The numbers that follow are not calculations or measurements: all are machine-learned estimates of what the specified method would give. Some random noise has been added.

For a system consisting of the Ru(0001)/GeO2(0001) (quartz type) boundary decorated with 0.23 ML of B (remark: not checked against measurements), the estimated DFT (r2SCAN) interfacial work of separation (both surfaces relaxed, impurity retained by the one that binds it more strongly) is about 0.13 J/m².
With estimated DFT (r2SCAN), the interfacial work of separation (both surfaces relaxed, impurity retained by the one that binds it more strongly) for X1 oxyorthosilicate-structured La2SiO5(100) coated with Sb(0001), with 4.8e14 atoms/cm² of Si at the boundary (remark: not checked against measurements) is about 0.6 J/m².
For Rh(111) on TiO2(101) (rutile type) with 3.0 Mg atoms per square nanometre trapped beneath the film (remark: this method failed a lab check: a work of adhesion's change between two substrates), the relaxed adhesion energy (work per area to split the interface, minimized over which surface keeps the impurity) expected from estimated r2SCAN+rVV10 is about 1.6 J/m².
The estimated DFT (r2SCAN) functional places the work of separation (relaxed separated slabs minus the joined interface, per unit area, with the impurity on its preferred side) for an overlayer of Ag(001) on rutile-structured MgF2(110) with 4.0e14 atoms/cm² of B at the buried interface (remark: not checked against measurements) at about 0.38 J/m².
Based on estimated r2SCAN+rVV10, the relaxed film-substrate work of separation for Sb(0001) deposited over 4.2 O atoms per square nanometre on TiO2(110) (rutile type) (remark: this method failed a lab check: a work of adhesion's change between two substrates) is estimated at 0.96 J/m².
The table lists the estimated r2SCAN+rVV10 interfacial work of separation (both surfaces relaxed, impurity retained by the one that binds it more strongly) for the interface between K(110) and TaN(110) (rock salt type) containing C at a dose of 9.8e14 cm^-2 (remark: this method has passed no lab check, and failed one on pairs that react) as 2.0 J/m².
Here the separation energy per unit area (after relaxation, impurity kept on the side that minimizes the energy) for a film of Pd(111) on Si3N4(10-10) (β-silicon nitride type) with 0.29 ML of B at the interface (remark: not checked against measurements) is given by estimated DFT (r2SCAN) as about 3.23 J/m².
Evaluating the relaxed film-substrate work of separation for Rh(001) bonded to fluorite-structured CaF2(111) with 8.9 atoms/nm² of S in between (remark: not checked against measurements) with estimated DFT (r2SCAN) gives 0.2 J/m².
Question: For the CoAl(110)/WSi-terminated W5Si3-structured W5Si3(110) junction incorporating 7.5 Cr atoms per square nanometre (remark: not checked against measurements), what is the relaxed work of adhesion in estimated DFT (r2SCAN)? Answer: 3.2 J/m².
Entry for the Ir(001)/antifluorite-structured Na2O(111) stack with N at 11.5 atoms per nm² between the layers (remark: this method failed a lab check: a work of adhesion's change between two substrates): estimated r2SCAN+rVV10 work of adhesion (energy per area to part the interface into relaxed surfaces, leaving the impurity where the energy is lower) = 0.5 J/m².
Estimated DFT (r2SCAN) relaxed separation work for an interface holding B at 1/3 monolayer coverage between Os(0001) and Co2Si-structured Ni2Si(210) (remark: not checked against measurements): 3.4 J/m².
For the work of separation (relaxed, with the impurity staying on whichever surface gives the lower energy) of Au(111) on Mo-terminated A15-structured Mo3Si(001) with Cl impurities at 5.6e14 cm⁻² trapped beneath the film (remark: not checked against measurements), estimated DFT (r2SCAN) yields 0.3 J/m².
For a system consisting of NiAl(110) in contact with α-MoB-structured WB(112) across an interface containing Si at an areal density of 12.1 nm^-2 (remark: this method has passed no lab check, and failed one on pairs that react), the estimated r2SCAN+rVV10 work of separation (relaxed separated slabs minus the joined interface, per unit area, with the impurity on its preferred side) is 2.5 J/m².
